Machine-learning estimates for possibly hypothetical materials

formula	space group	case	functional	remark	result
La0.5Y0.5InO3/Ba0.5Pb0.5HfO3 on PbSnO3(001)	-	-	an ML model of a dielectric-dependent hybrid with spin–orbit coupling	this method failed a lab check	VBM of La₀.₅Y₀.₅InO₃ relative to Ba₀.₅Pb₀.₅HfO₃ -0.3 eV
NaCaWReO8	I-4	at 300 K	ML-r2SCAN+U	-	isotopically pure lattice thermal conductivity 1.3 W/m·K
triclinic U₂PaVO₁₁	P1̄, triclinic	-	ML-r²SCAN	-	static relative permittivity 13
monoclinic Sc₃Ta₂S₁₀	C2/m, monoclinic	-	ML-rev-vdW-DF2	-	formation energy from the elements -1.4 eV/atom
Sr₅Ge₃ contact to GaN (0001)	-	-	ML-r2SCAN with HSE06 band edges	this method failed a lab check	n-type barrier height 0.6 eV
(101̄3) hexagonal AlTi₆O₃ surface	P6₃/mmc, hexagonal	-	ML-r²SCAN	-	surface energy σ 2.0 J/m²
(112̄) monoclinic AgCuF₃ surface	C2/c, monoclinic	from the bulk band edges	ML-r²SCAN	-	ionization energy 6.5 eV
Nb3AlBi	Cmcm	-	ML-r²SCAN	-	estimated band gap Eg 0.0 eV
triclinic CaTa₂Al₂H₂₄C₂₄O₁₃	P1̄, triclinic	-	ML-r²SCAN	-	high-frequency dielectric constant 2.7
tetragonal LiSr₄Si₄N₈F	P4nc, tetragonal	at 300 kelvin	ML-r²SCAN	-	isotopically pure lattice thermal conductivity 6 W/m·K
monoclinic Mg₂Ga₂O₅	C2, monoclinic	oxygen self-interstitial	an ML model of the study of a defect (r2SCAN, against HSE06's band edges)	further charges may be stable	ΔEf of the defect at midgap under optimal growth conditions for its formation 3.0 eV
triclinic C₁₁H₉N₅S	P1̄, triclinic	-	ML-r²SCAN	-	r2SCAN-BTE orientationally averaged lattice thermal conductivity at 300 K in the isotopically pure limit 1.6 W/m·K
Mo with Zn in solid solution (600 K)	-	-	ML-r²SCAN	-	grain boundary segregation free energy -0.6 eV
cubic NbW₃	Fm3̄m, cubic	-	ML-r²SCAN	-	electron-phonon resistivity at 300 K 4.4 μΩ-cm
SrGeO₃ (111̄)/MgSe₂ (100) stack	-	-	ML-r2SCAN+rVV10 with HSE06 band edges	-	VBM of SrGeO₃ relative to MgSe₂ -2.9 eV
Ag (100) contact on BeTe (100)	-	-	ML-r2SCAN+rVV10 with HSE06 band edges	this method failed a lab check	n-type barrier height 1.7 eV